Machine-learning estimates, not calculations

{"formula": "bixbyite In2O3", "sg": "Ia-3", "case": "Al_In-N_i pair", "xc": "ML-estimated HSE06", "remark": "shallow levels aren't counted", "transition level below conduction band (+1/0) [eV]": 0.46}
{"formula": "cubic ZnS", "case": "Fe substituting for Zn paired with substitutional Ba on the Zn site at nearest-neighbour distance", "xc": "ML-estimated HSE06", "remark": "shallow levels aren't counted", "0/-1 thermodynamic level below the CBM [eV]": 0.02}